Estimates, from a fitted model

Columns: ML-estimated band gap [eV]; ML-estimated shear modulus μ [GPa]; ML-estimated mean atomic volume [Å³ per atom]; ML-estimated Debye temperature θ_D [K]
EuIn$_{2}$PbS$_{5}$, 1.50 26.7 23.9 230
Ge$_{0.64}$TePb$_{0.36}$, 0.49 15.7 29.7 170
LaYS$_{3}$, 2.29 33.8 23.9 300
LaAlMgO$_{4}$, 5.86 91 11.36 580
RbSmGeS$_{4}$ (#4), 3.13 14.6 26.6 210
LiZnAsS$_{4}$, 2.60 15.7 21.7 280
Cs$_{0.5}$Cr$_{0.5}$PSe$_{3}$, 1.27 9.2 27.7 150
LiNiBO$_{3}$, 4.08 63 8.97 640
EuErAgSe3, 1.79 26.5 25.1 200
ZnSi2, 0.86 47.7 18.11 450
RbCoTeF, 1.65 15.7 24.1 190
Ba$_{0.5}$Ta$_{0.95}$Nb$_{0.05}$O$_{3}$, 3.64 73 13.78 390
KMgCl$_{3}$, 7.95 15.5 24.2 290
KLi2VO4, 3.85 21.9 13.06 420
Si$_{6}$PbC$_{10}$, 1.83 147 10.88 790
Sm$_{2.7}$La$_{0.3}$S$_{4}$, 2.21 36.9 23.0 280
Fe$_{0.96}$Eu$_{0.04}$Al$_{2}$S$_{4}$, 2.00 29.9 19.32 370
K$_{3}$BiS$_{4}$ (#13), 1.92 8.4 29.3 180
Rb0.6Cs0.4Tl0.84Cl3, 2.70 7.0 31.9 130
Ag2Sn0.95Ge0.05HgSe4, 0.68 13.0 27.3 160
ZrCs$_{2}$MoSe$_{5}$, 1.05 12.5 31.7 160
Hg$_{12}$Si$_{17}$(B$_{4}$O$_{29}$)$_{2}$, 4.29 46.7 11.58 400
Sr$_{2.7}$Ca$_{0.3}$N$_{0.92}$O$_{0.06}$Sb, 1.20 38.3 27.3 290
Zn$_{2}$SnSe$_{4}$, 1.77 21.1 25.4 230